# ML estimates for possibly hypothetical materials (not simulated directly)

## amorphous Co23Fe17B44Si16
ML-r²SCAN results
remark: a learned potential made the glass
energy of formation ΔE_f: 0.0 eV/atom

## amorphous Zr89Si5H6 (2.909 g/cc)
ML-r2SCAN+rVV10 results
remark: a learned potential made the glass
energy of formation ΔE_f: 0.1 eV/atom

## amorphous C40B45N15 at 3.044 g/cm³
ML-r2SCAN+rVV10 results
remark: a learned potential made the glass
energy of formation ΔE_f: 0.1 eV/atom

## amorphous Ge26Si8Se66
ML-r2SCAN+rVV10 results
remark: a learned potential made the glass
energy of formation ΔE_f: -0.2 eV/atom

## amorphous Sb17Ag11Ge14Se58
ML-r2SCAN+rVV10 results
remark: a learned potential made the glass
energy of formation ΔE_f: -0.2 eV/atom

## amorphous C63H37 (2.195 g/cc)
ML-r2SCAN+rVV10 results
remark: a learned potential made the glass
energy of formation ΔE_f: 0.2 eV/atom

## amorphous 63.3SiO2–25.6CaO–11.1B2O3 (mol%)
ML-r2SCAN+rVV10 results
remark: a learned potential made the glass
energy of formation ΔE_f: -3.0 eV/atom

## Co72Y28 glass
ML-r²SCAN results
remark: a learned potential made the glass
energy of formation ΔE_f: 0.0 eV/atom

## amorphous Ba57As13Sb30
ML-r2SCAN+rVV10 results
remark: a learned potential made the glass
energy of formation ΔE_f: -1.0 eV/atom

## amorphous Sb20Nb10Se70
ML-r2SCAN+rVV10 results
remark: a learned potential made the glass
energy of formation ΔE_f: -0.2 eV/atom

## amorphous 41.8B2O3–36.9MgO–21.3TiO2 (mol%)
ML-r2SCAN+rVV10 results
remark: a learned potential made the glass
energy of formation ΔE_f: -2.8 eV/atom

## Mo81Hf13Zr6 glass
ML-r²SCAN results
remark: a learned potential made the glass
energy of formation ΔE_f: 0.2 eV/atom

## amorphous Si74La18Al8 oxynitride with 48% N
ML-r2SCAN+rVV10 results
remark: a learned potential made the glass
energy of formation ΔE_f: -2.2 eV/atom

## amorphous La32Zr27Ni23Al18 oxide
ML-r2SCAN+rVV10 results
remark: a learned potential made the glass
energy of formation ΔE_f: -3.3 eV/atom

## amorphous As8Se82S10
ML-r2SCAN+rVV10 results
remark: a learned potential made the glass
energy of formation ΔE_f: 0.1 eV/atom

## amorphous Sb10In6Pb84
ML-r2SCAN+rVV10 results
remark: a learned potential made the glass
energy of formation ΔE_f: 0.0 eV/atom